Estimates for ideal, clean interfaces

I4/mmm TiAl3(101) on Fd-3m TiW(110) [bcc (110)] was studied in estimated r²SCAN+rVV10, where its work of separation equals 3.7 J/m². Within estimated r²SCAN+rVV10, Ba₂HfS₄(001) on a RbCaF₃(100) substrate is found to have a work of separation of 0.6 J/m².